Estimates, from a fitted model

Columns: ML-estimated band gap [eV]; ML-estimated heat of formation [eV/atom]
SrLa2Te5O14: 3.8 -2.04
Si0.18RuGe0.82: 0.19 -0.41
CuIn0.55Al0.45Se2: 1.6 -0.64
Ba2NiK2(SeO)2: 1.5 -1.86
AgH4C3N3O4: 3.9 -0.48
Fe3As4O9: 2.2 -1.43
DyBiO3 (#62): 2.8 -2.53
TlLuS2: 1.9 -1.63